Surrogate-model predictions for real and hypothetical materials (not simulated directly):

| formula | space group | system | method | remark | result |
|---|---|---|---|---|---|
| Ta4Nb8Zn3O33 | #6 | - | ML-r2SCAN+U | - | shear elastic modulus 64 GPa |
| VNiAu2 | Cmcm | (001) surface | ML-r2SCAN meta-GGA | - | electron work function 4.83 eV |
| Zn(0001)/B-ended aluminium diboride-structured HfB2(0001) stack | - | - | ML-r2SCAN+rVV10 | this method failed a lab check | interface separation energy 2.44 J m⁻² |
| K dissolved in Ta at 650 K | - | - | ML-r2SCAN meta-GGA | - | ΔG_seg (bulk → GB) -1.76 eV |
| RuW/a-SiO2 interface | - | - | ML-r2SCAN meta-GGA | a learned potential made the glass | unrelaxed work of separation 1.20 J m⁻² |
| Li5BiO | #19 | (010) facet | ML-r2SCAN meta-GGA | - | ionization potential (IP) 3.02 eV |
| Pna21 BiInO3(100) on P4/nmm LaOF(100) | - | - | ML-r2SCAN+rVV10 with HSE06 band edges | - | VBO (film − the substrate) 0.45 eV |
| Y4Al2O | I4/mmm | - | ML-r2SCAN meta-GGA | - | shear elastic modulus 38.6 GPa |
| Ba3Sr3Hf4In2O18 | R3 | (0001) surface | ML-r2SCAN meta-GGA | - | γ_surf 1.24 J m⁻² |
| LiPO(CrO4) | P21/m | neutral O vacancy, O-rich | ML-r2SCAN+U | - | E_form 2.17 eV |
| Ca4As2O(101)/SnO2(110) interface | - | - | ML-r2SCAN+rVV10 with HSE06 band edges | - | VBO (film − the substrate) 3.16 eV |
| BiSb7Te12 | #12 | selenium in an interstitial position, in the growth limit that most favours this defect | ML-r2SCAN+rVV10 with HSE06 band edges | further charges may be stable | defect formation energy E^f for a mid-gap Fermi level 1.65 eV |
| Na2MgSnTe4 | I-4 | - | ML-r2SCAN+rVV10 | - | predicted bandgap 1.63 eV |
| P-3m1 La2O2Se(01-11) on Fm-3m PbS(100) | - | - | ML-r2SCAN+rVV10 with HSE06 band edges | - | VBO (film − the substrate) -1.05 eV |
| HgCdTeS | #160 | gadolinium atom occupying a mercury lattice site | ML-r2SCAN+rVV10 with HSE06 band edges | further charges may be stable; 4f levels left out | charge-state transition level (+1/0) referenced to the VBM 0.36 eV |
| GaAlTa2O8 | I-4 | Ta and Al on each other's sites, charge: 0 | ML-r2SCAN meta-GGA | - | ΔE for site exchange of a nearby atom pair 1.09 eV |